Estimates for ideal, clean interfaces

Cs$_{2}$Se$_{3}$(010) grown on magnesium iodide (01$\bar{1}$1) | surrogate r2SCAN+rVV10 | work of separation 0.23 J/m²
I4/m Ti4O5(001) on P6/mmm ScB2(10-11) | surrogate r2SCAN+rVV10 | work of separation 2.76 J/m²